Learned estimates of DFT results for materials that may not exist (not simulated directly)

KAgHfS3 [P21/m], Gd on K's site | ML-r2SCAN with HSE06 band edges (remark: further charges may be stable; 4f levels left out) | ε(1+/0) − E$_v$: 1.75 eV
CaScF$_5$ [C2/c], Ca self-interstitial | ML-DD-RSH-CAM (remark: further charges may be stable) | ε(1+/0) − E$_v$: 8.97 eV
Ba$_2$Ta$_2$O$_7$ [C2/m], Ba self-interstitial | ML-HSE06 (remark: further charges may be stable) | ε(1+/0) − E$_v$: 5.07 eV
CaAl$_2$O$_4$ [P2$_1$/m], Gd atom occupying a Ca lattice site | ML-HSE06 (remark: further charges may be stable; 4f levels left out) | ε(1+/0) − E$_v$: 6.15 eV
RbCu2VS4 [Ama2], Y on Rb's site | ML-HSE06 (remark: further charges may be stable) | ε(1+/0) − E$_v$: 1.48 eV
AlGaS$_3$ [Cmc2$_1$], antisite S on the Al sublattice | ML-DD-RSH-CAM (remark: further charges may be stable) | ε(1+/0) − E$_v$: 1.28 eV
RbDyS$_2$ [R-3m], Rb self-interstitial | ML-DD-RSH-CAM (remark: further charges may be stable; 4f levels left out) | ε(1+/0) − E$_v$: 3.93 eV
ZnS [P6$_3$mc], S self-interstitial | ML-r2SCAN+rVV10 with HSE06 band edges (remark: further charges may be stable) | ε(1+/0) − E$_v$: 0.62 eV